ML estimates (not first-principles results):

With ML-r²SCAN+rVV10, we obtain for the (01-15) surface of CsNdSe2 (R-3m) (remark: 4f levels left out) an ionization potential of 4.4 eV.

With ML-r²SCAN+rVV10, we obtain for the (100) facet of orthorhombic BaMgHfSe4 (Pnma) an ionization potential of 4.7 eV.

With ML-r²SCAN+U, we obtain for the (001) facet of orthorhombic Ca2MoO4 (Pbca) an ionization potential of 2.8 eV.

Calculations on the (001) surface of Ag2MgSiS4 (I-42m) with ML-r2SCAN yield an ionization potential of 5.2 eV.

Calculations on the (100) facet of orthorhombic ZnSiN2 (Pna2_1) with ML-LDA yield an ionization potential of 5.6 eV.

With ML-r²SCAN+rVV10, we obtain for the (01-15) surface of KAgBi2Te2Se2 (R-3m) an ionization potential of 4.7 eV.

Calculations on the (010) facet of orthorhombic AlGe8Sb (Pmn2_1) with ML-r²SCAN+rVV10 yield an ionization potential of 4.5 eV.

Calculations on the (010) facet of triclinic C21H18O7 (P1) with ML-r2SCAN yield an ionization potential of 5.3 eV.